Estimates, from a fitted model

# ML-estimated direct gap [electronvolts]; ML-estimated band gap [electron volts]; ML-estimated nanoindentation hardness [HV]; ML-estimated thermal conductivity k [W/(m K)]
SrNdCuSe₃, 2.18 2.0 229 1.3
Rb2PdSi2, 1.66 1.5 243 1.5
cubic Si₀.₇Sn₀.₃ (Fd3̄m), 1.39 0.78 712 30
cubic Sr₂ErNbO₆ (Fm3̄m), 4.62 3.9 767 2.5
Eu3Li2Sn2S8, 1.95 1.9 228 1.4
Ba3Mg3Sn3N8, 2.44 1.8 770 3.1
cubic Cs₃NbS₄ (I4̄3m), 3.42 3.3 101 0.79
Sn0.9In0.1S, 1.29 1.1 90 0.74
RuS1.87Se0.03, 1.77 1.4 1842 17
K₂AgBi(IBr₂)₂, 2.52 2.2 64 0.31
CsBS₂, 3.81 3.8 135 1.4
Ge₀.₄₂Sn₀.₅₈S, 1.39 1.3 98 0.9
PH₉PtC₃Br₂, 3.76 2.8 121 1.7
In₆SnTe₁₀, 1.15 0.9 145 0.65
BaEuAgSe₃, 1.38 1.5 159 0.9
Co(SnP)₃, 0.65 0.48 441 4.2
KSbS2O9, 5.18 4.4 257 2.5
Hg₃Sb₄S₇Cl₄, 2.45 2.2 63 0.68
NaFe₃Ag₅Te₃S₃, 0.78 0.67 130 0.59
BiS0.8Te0.2Cl, 1.73 1.4 91 0.77
Co₂Nb₂O₉Tb, 2.55 2.1 884 1.8
RbBaAsS₄, 3.04 2.9 121 1.0
Y3Cr5O12, 3.49 2.9 1647 6.2